Machine-learning estimates, not calculations

estimated r²SCAN+rVV10 run on Pm-3m CsBr(110) on P63mc CdS(11-20) finished: work of separation = 0.29 J/m^2
estimated r²SCAN+rVV10 run on P6/mmm SrPd5(11-21) on Pm-3m Ti3AlN(110) finished: work of separation = 4.48 J/m^2
estimated r²SCAN+rVV10 run on Mg (0001) deposited on ZnO (0001)A (remark: this method failed a lab check: work of separation) finished: work of separation = 3.08 J/m^2
estimated r²SCAN+rVV10 run on Nb5Si3 (110) deposited on Nb (110) finished: work of separation = 4.1 J/m^2
estimated r²SCAN+rVV10 run on Pm-3m SrZrO3(100) on I4/mmm Ba2ZnN2(001) finished: work of separation = 2.81 J/m^2
estimated r²SCAN+rVV10 run on P-62m Pt2Ge(10-10) on Pnma NiGe(001) finished: work of separation = 2.84 J/m^2
estimated r²SCAN+rVV10 run on Pm-3m NdZn(100) on I4/mcm BaTe2(100) (remark: this method failed a lab check: work of separation) finished: work of separation = 1.83 J/m^2
estimated r²SCAN+rVV10 run on Fm-3m Ag(110) on I-42d MgSiAs2(001) (remark: this method failed a lab check: work of separation) finished: work of separation = 1.35 J/m^2
estimated r²SCAN+rVV10 run on YNi2 (110) deposited on Pt3Ge2 (100) finished: work of separation = 3.91 J/m^2
estimated r²SCAN+rVV10 run on ThIr5 (11-21) deposited on Li2Te (111) (remark: this method failed a lab check: work of separation) finished: work of separation = 1.63 J/m^2
estimated r²SCAN+rVV10 run on BiInO3 (100) deposited on CuInSe2 (110) finished: work of separation = 0.98 J/m^2
estimated r²SCAN+rVV10 run on Be (0001) deposited on LaBi (100) finished: work of separation = 1.41 J/m^2